Estimates for ideal, clean interfaces

Compound	Method	Remark	Work of separation [J/m2]
film of Be(10-10) (P63/mmc) on Ga2O3(10-11) (R-3c)	ML-estimated r²SCAN+rVV10	this method failed a lab check: work of separation	2.59
Fm-3m Ni(111) on P42/mnm SnO2(110)	ML-estimated r²SCAN+rVV10	this method failed a lab check: work of separation	1.72
film of MnPt(110) (P4/mmm) on KErTe2(10-14) (R-3m)	ML-estimated r²SCAN+rVV10	this method failed a lab check: work of separation	1.32
Pm-3m NdZn(111) on P63/mmc Ta3AlC2(0001)	ML-estimated r²SCAN+rVV10	-	3.55
film of NdHg(110) (Pm-3m) on LuRh2(110) (Fd-3m)	ML-estimated r²SCAN+rVV10	-	3.12
film of Ho(10-10) (P63/mmc) on TiGa3(112) (I4/mmm)	ML-estimated r²SCAN+rVV10	-	2.75
film of K2PtCl4(001) (P4/mmm) on AlF3(01-12) (R-3c)	ML-estimated r²SCAN+rVV10	-	0.2
film of Pt(111) (Fm-3m) on AgTaF6(001) (P42/mcm)	ML-estimated r²SCAN+rVV10	this method failed a lab check: work of separation	0.89
film of InBi(001) (P4/nmm) on SrMnO3(100) (Pm-3m)	ML-estimated r²SCAN+rVV10	this method failed a lab check: work of separation	1.06
Al(111) on an OsO2(110) substrate	ML-estimated r²SCAN+rVV10	this method has passed no lab check, and failed one on pairs that react	2.81
P63/mmc Be(0001) on P63/mmc MoTe2(0001)	ML-estimated r²SCAN+rVV10	this method failed a lab check: work of separation	0.41
Pm-3m CoAl(110) on P4/nmm SnO(001)	ML-estimated r²SCAN+rVV10	this method failed a lab check: work of separation	1.37
film of Au(110) (Fm-3m) on CaAg(111) (Cmcm)	ML-estimated r²SCAN+rVV10	-	2.43
film of Ho(10-10) (P63/mmc) on V2B3(111) (Cmcm)	ML-estimated r²SCAN+rVV10	-	3.82
Co(0001) on TaN-ended TaN(10−11) (tungsten carbide structure)	ML-estimated r²SCAN+rVV10	this method has passed no lab check, and failed one on pairs that react	3.79
film of CaTe(100) (Fm-3m) on GaN(10-10) (P63mc)	ML-estimated r²SCAN+rVV10	-	0.72
Pm-3m ScPd3(111) on Im-3m Ta(110)	ML-estimated r²SCAN+rVV10	-	4.26
I4/mcm TiSb2(110) on Pm-3m Ni3Si(110)	ML-estimated r²SCAN+rVV10	-	3.44
Y(0001) on a Zr-terminated ZrB2(0001) substrate	ML-estimated r²SCAN+rVV10	this method has passed no lab check, and failed one on pairs that react	2.95
film of YSi2(001) (I41/amd) on K2MgH4(001) (I4/mmm)	ML-estimated r²SCAN+rVV10	this method failed a lab check: work of separation	0.46
film of AgCu2PS4(010) (Pmn21) on MgI2(01-11) (P-3m1)	ML-estimated r²SCAN+rVV10	-	0.34
Li(110) on a Mo-terminated Mo3Si(110) substrate	ML-estimated r²SCAN+rVV10	this method has passed no lab check, and failed one on pairs that react	2.39
film of Sr2Nb5O9(001) (P4/mmm) on Co2MnSi(111) (Fm-3m)	ML-estimated r²SCAN+rVV10	-	2.29
film of CaAg(001) (Cmcm) on Rb2Se(111) (Fm-3m)	ML-estimated r²SCAN+rVV10	this method failed a lab check: work of separation	0.41